Estimated by a model fitted to DFT

{"formula": "orthorhombic Ag3Sn(001) on top of trigonal TiS2(0001)", "xc": "estimated r²SCAN+rVV10", "remark": "this method failed a lab check: work of separation", "interface separation energy [J/m²]": 0.8}
{"formula": "Cmce CoGe2(110) on Fm-3m SnF3(110)", "xc": "estimated r²SCAN+rVV10", "remark": "this method failed a lab check: work of separation", "interface separation energy [J/m²]": 0.77}
{"formula": "body-centered cubic Nb(110) on top of CsCl-type HoMg(110)", "xc": "estimated r²SCAN+rVV10", "interface separation energy [J/m²]": 2.88}
{"formula": "C15 PrPt2(111) on top of face-centered cubic Th(111)", "xc": "estimated r²SCAN+rVV10", "interface separation energy [J/m²]": 2.96}
{"formula": "Fe(110) on B-terminated CuAl2-structured W2B(001)", "xc": "estimated r²SCAN+rVV10", "remark": "this method has passed no lab check, and failed one on pairs that react", "work of interfacial separation per unit area [J/m²]": 4.73}
{"formula": "Fe(110) on V-terminated aluminium diboride-structured VB2(0001)", "xc": "estimated r²SCAN+rVV10", "remark": "this method has passed no lab check, and failed one on pairs that react", "work of interfacial separation per unit area [J/m²]": 5.61}
{"formula": "cubic Cu3Au(110) on top of tetragonal Pd4S(100)", "xc": "estimated r²SCAN+rVV10", "interface separation energy [J/m²]": 3.32}
{"formula": "CsCl-type TiRe(100) on top of cubic LuMg(100)", "xc": "estimated r²SCAN+rVV10", "interface separation energy [J/m²]": 4.27}
{"formula": "cubic Rb2S(110) on top of hexagonal YSF(10-10)", "xc": "estimated r²SCAN+rVV10", "interface separation energy [J/m²]": 0.7}
{"formula": "tetragonal Mo2N(100) on top of tetragonal Y2BiO2(103)", "xc": "estimated r²SCAN+rVV10", "interface separation energy [J/m²]": 1.96}
{"formula": "cubic YPd3(111) on top of cubic V3Si(111)", "xc": "estimated r²SCAN+rVV10", "interface separation energy [J/m²]": 3.31}
{"formula": "I4/mmm Gd2BiO2(103) on Immm Sr2PdO3(001)", "xc": "estimated r²SCAN+rVV10", "remark": "this method failed a lab check: work of separation", "interface separation energy [J/m²]": 0.96}
{"formula": "cubic CdTe(110) on top of rhombohedral Ga3PO7(11-20)", "xc": "estimated r²SCAN+rVV10", "interface separation energy [J/m²]": 1.06}
{"formula": "P6/mmm NbAu2(10-10) on Fd-3m SrPd2(110)", "xc": "estimated r²SCAN+rVV10", "interface separation energy [J/m²]": 3.26}
{"formula": "trigonal La2O3(0001) on top of scheelite-type SrZnF4(112)", "xc": "estimated r²SCAN+rVV10", "interface separation energy [J/m²]": 1.46}
{"formula": "P63/mmc Re(10-11) on Fm-3m Rh(111)", "xc": "estimated r²SCAN+rVV10", "interface separation energy [J/m²]": 5.65}